Estimated by a model fitted to DFT

Within ML-predicted r2SCAN+rVV10, a Fm-3m CoSi2(110)/Pna2_1 CdP2(100) stack (remark: this method failed a lab check: work of separation) is found to have a work of interfacial separation of 1.4 J/m2.